Properties predicted by machine learning for real and hypothetical materials.

| Compound | Symmetry | System | Method | Result |
|---|---|---|---|---|
| monoclinic C9H9BrO | No. 14 | - | ML-r2SCAN | isotropic average of the lattice thermal conductivity tensor at 300 K without isotopic disorder (phonon Boltzmann equation, r2SCAN meta-GGA) 1.4 W/(m K) |
| monoclinic At2Cl | No. 5 | 300 K | ML-r2SCAN+rVV10 | lattice contribution to thermal conductivity in the isotopically pure limit 0.5 W/(m K) |
| Mg4ThN4 | P2 | at 300 K | ML-r2SCAN | lattice contribution to thermal conductivity in the isotopically pure limit 4 W/(m K) |
| tetragonal CuGa6ZnSbTe5 | No. 121 | - | ML-r2SCAN+rVV10 | isotropic average of the lattice thermal conductivity tensor at 300 K without isotopic disorder (phonon Boltzmann equation, r2SCAN meta-GGA) 10 W/(m K) |
| monoclinic PdB2Se4 | No. 12 | 300 K | ML-r2SCAN | lattice contribution to thermal conductivity in the isotopically pure limit 12 W/(m K) |
| monoclinic HfNa2S3 | No. 15 | - | ML-r2SCAN+rVV10 | isotropic average of the lattice thermal conductivity tensor at 300 K without isotopic disorder (phonon Boltzmann equation, r2SCAN meta-GGA) 2.4 W/(m K) |
| tetragonal ZnCdMg2Se4 | No. 121 | - | ML-r2SCAN+rVV10 | isotropic average of the lattice thermal conductivity tensor at 300 K without isotopic disorder (phonon Boltzmann equation, r2SCAN meta-GGA) 8 W/(m K) |
| tetragonal TiZnNa2O4 | No. 82 | 300 K | ML-r2SCAN | lattice contribution to thermal conductivity in the isotopically pure limit 6 W/(m K) |